| Crystal | Space group | Method | Result |
|---|---|---|---|
| RbLiAl2MoS7 | I-4 | ML-r²SCAN+rVV10 | hole mass 2.6 m_e |
| HfTaTi2CdCuW3 | P63mc | ML-HSE06 | predicted band gap 0.0 eV |